Estimated by a model fitted to DFT

Q: What does estimated HSE give for Zr on Hf's site next to interstitial Na in monoclinic HfO2 (P21/c) (remark: shallow levels aren't counted)?
A: The trap level Et − Ev (+/0) is 5.22 eV.